Values estimated by a neural network for known or invented materials (not calculations).

formula, method, remark, n-type SBH [eV]
TaC(100)–ML MoS2 interface, ML-r2SCAN+rVV10 with HSE06 band edges, this method failed a lab check, 0.20
CoGa3/Ga2AsSb(001) stack, ML-r2SCAN with HSE06 band edges, this method failed a lab check, 0.15